GaSiO₄ (P2₁/c, No. 14)
functional: ML-DFT-r2SCAN
Debye temperature from the mean phonon frequency: 928 K

Rb₂Cd₃P₄O₁₂F₄ (P2₁/c, No. 14)
functional: ML-DFT-r2SCAN
Debye temperature from the mean phonon frequency: 803 K